These calculated values have been blurred a little, so none is exact

{"formula": "4H-SiC", "case": "Be replacing a Si atom next to Cl on the C site", "xc": "approximate HSE06", "transition level above valence band (0/-1) [eV]": 2.5}
{"formula": "α-Al2O3", "case": "substitutional C on the Al site and an extra H atom between lattice sites on neighbouring sites", "xc": "approximate HSE06", "remark": "C_Al–H_i(-2) has rearranged away from the named sites; the host may rearrange around C_Al–H_i(-3)", "-2/-3 ionization level above the VBM [eV]": 6.71}
{"formula": "β-Si3N4", "sg": "P63/m", "case": "C_N-C_Si pair", "xc": "approximate HSE06", "position of the +1/0 level above the VBM [eV]": 1.02}
{"formula": "polar orthorhombic HfO2", "case": "La_Hf-Mg_Hf complex", "xc": "approximate HSE06", "remark": "the host may rearrange around La_Hf–Mg_Hf(+1)", "+1/0 level, VBM-referenced [eV]": 0.35}
{"formula": "cubic diamond (C)", "case": "O_C substitution next to oxygen in place of one carbon atom", "xc": "approximate HSE06", "transition level above valence band (+1/0) [eV]": 2.47}
{"formula": "wurtzite AlN", "sg": "P63mc", "case": "Hf_Al-Hf_Al complex", "xc": "approximate HSE06", "transition level above valence band (0/-1) [eV]": 5.13}
{"formula": "diamond cubic Si", "sg": "Fd-3m", "case": "Zn substituting for Si directly beside a single Cu interstitial", "xc": "approximate HSE06", "thermodynamic 0/-1 level above the valence band [eV]": 0.37}
{"formula": "monoclinic ZrO2", "case": "F on O's site", "xc": "approximate HSE06", "thermodynamic +1/0 level above the valence band [eV]": 5.47}
{"formula": "zircon-type HfSiO4", "case": "complex of lanthanum on the hafnium site and silicon replacing a hafnium atom", "xc": "approximate HSE06", "remark": "the host may rearrange around La_Hf–Si_Hf(+1)", "ε(+2/+1) referenced to the valence band edge [eV]": 0.4}
{"formula": "SiGe, ordered as zinc blende (the real alloy is random)", "case": "O at an interstitial site directly beside Sb at a site normally held by Si", "xc": "approximate HSE06", "transition level above valence band (+1/-1) [eV]": 1.26}
{"formula": "BN", "sg": "F-43m", "case": "C at a N site paired with the B vacancy", "xc": "approximate HSE06", "remark": "C_N–v_B can rearrange into a lower defect", "ε(0/-1) referenced to the valence band edge [eV]": 2.73}
{"formula": "β-Ga2O3", "case": "Mg in place of one Ga atom next to Mg substituting for Ga", "xc": "approximate HSE06", "position of the 0/-1 level above the VBM [eV]": 0.54}
{"formula": "Hf0.5Zr0.5O2 in hafnia's polar orthorhombic form, with Hf and Zr in alternate (001) planes", "case": "La_Hf substitutional defect paired with Ta at a site normally held by Hf at nearest-neighbour distance", "xc": "approximate HSE06", "remark": "some electrons of La_Hf–Ta_Hf(-3) may be the host's own", "transition level above valence band (-2/-3) [eV]": 5.51}
{"formula": "rhombohedral LaAlO3", "case": "strontium replacing a lanthanum atom", "xc": "approximate HSE06", "(+1/0) level measured from the valence band maximum [eV]": 0.13}
{"formula": "cubic Sc2O3", "case": "Al on Sc's site next to N on O's site", "xc": "approximate HSE06", "remark": "Al_Sc–N_O(+5) can rearrange into a lower defect; the host may rearrange around Al_Sc–N_O(+5)", "transition level above valence band (+5/+4) [eV]": -0.08}
{"formula": "bixbyite In2O3", "sg": "Ia-3", "case": "Hf_In-Mg_In pair", "xc": "approximate HSE06", "+1/0 ionization level above the VBM [eV]": -0.12}
{"formula": "zinc-blende InP", "case": "substitutional C on the P site paired with one Be atom in place of a host In atom at nearest-neighbour distance", "xc": "approximate HSE06", "remark": "Be_In–C_P(+3) has rearranged away from the named sites", "(+3/-1) level measured from the valence band maximum [eV]": 0.3}
{"formula": "hexagonal La2O3", "case": "single Y atom replacing La and one Si atom in place of a host La atom side by side", "xc": "approximate HSE06", "remark": "Si_La–Y_La(-1) has rearranged away from the named sites; the host may rearrange around Si_La–Y_La(-1)", "transition level above valence band (+1/-1) [eV]": 4.78}
{"formula": "zinc-blende CdTe", "case": "Cl_Te-V_Te pair", "xc": "approximate HSE06", "remark": "the host may rearrange around Cl_Te–v_Te(+1); the host may rearrange around Cl_Te–v_Te(-1)", "ε(+1/-1) − E_V [eV]": 1.48}
{"formula": "crystalline InGaZnO4, with Ga and Zn ordered in rows", "case": "N_O-W_In pair", "xc": "approximate HSE06", "remark": "N_O–W_In(+5) is lower with its parts further apart; the host may rearrange around N_O–W_In(+5); N_O–W_In(+5) may not be converged", "transition level above valence band (+5/+2) [eV]": 0.7}
{"formula": "α-quartz SiO2", "case": "single Hf atom replacing Si immediately neighbouring the H interstitial", "xc": "approximate HSE06", "transition level above valence band (+1/-1) [eV]": 5.03}
{"formula": "wurtzite GaN", "case": "nearest-neighbour configuration of the N interstitial and one B atom in place of a host Ga atom", "xc": "approximate HSE06", "ε(+3/+2) − E_V [eV]": 0.25}
{"formula": "alpha-quartz GeO2", "sg": "P3121", "case": "Al_Ge substitution", "xc": "approximate HSE06", "transition level for +1/0 relative to the VBM [eV]": 0.84}
{"formula": "ZrSiO4", "sg": "I41/amd", "case": "N on O's site next to N on O's site", "xc": "approximate HSE06", "remark": "N_O–N_O(+4) may not be converged; the host may rearrange around N_O–N_O(+3); the host may rearrange around N_O–N_O(+4)", "energy of the +4/+3 transition above the valence band top [eV]": 0.72}